Compound & Symmetry & Functional & Remark & Result \\
\hline
Cs2RbTbI2Cl4 & Fm-3m, no. 225 & ML-r2SCAN+rVV10 & - & effective mass (holes) 2.19 mₑ \\
Bi (0001) on an AlF3 (10−10) substrate & - & ML-r2SCAN+rVV10 & this method failed a lab check & ideal work of separation 0.19 J m⁻² \\